Approximate values: calculated results with some random noise added.

Density functional theory with approximate HSE06 puts the binding energy (positive if they attract) (between neutral defects) for Hf_La-V_La in hexagonal La₂O₃ (P3̄m1, trigonal) (remark: a level of Hf_La(0) may be missing; the host may rearrange around v_La(0)) at about 4.57 eV.
Here the binding energy (positive if they attract) (between neutral defects) for P_Si-V_Hf in HfSiO₄ (I4₁/amd, tetragonal) (remark: P_Si–v_Hf can rearrange into a lower defect) is given by approximate HSE06 as about 5.94 eV.
Our approximate HSE06 estimate of the binding energy (positive if they attract) (between neutral defects) for Hᵢ-Hᵢ in α-SnO is about 1.40 eV.
The predicted binding energy (positive if they attract) (between neutral defects) for O on As's site next to a vacancy of Ga in zinc-blende GaAs (F-43m) (remark: v_Ga can rearrange into a lower defect), using approximate HSE06, is about 1.8 eV.
In the case of F_O-Y_Hf in o-HfO₂ (Pca2₁, orthorhombic), the binding energy (positive if they attract) (between neutral defects) from approximate HSE06 is about 5.7 eV.
With exchange and correlation described by approximate HSE06, the binding energy (positive if they attract) (between neutral defects) for V_Al-V_O in alpha-Al₂O₃ (R3̄c, rhombohedral) (remark: v_Al can rearrange into a lower defect) is 7.45 eV.
Estimated binding energy (positive if they attract) (between neutral defects) for Sc on Si's site next to interstitial H in 4H-SiC (P63mc) (approximate HSE06): about 3.30 eV.
Our approximate HSE06 estimate of the binding energy (positive if they attract) (between neutral defects) for Ga_Ge-S_Ge in diamond-cubic Ge is 0.91 eV.
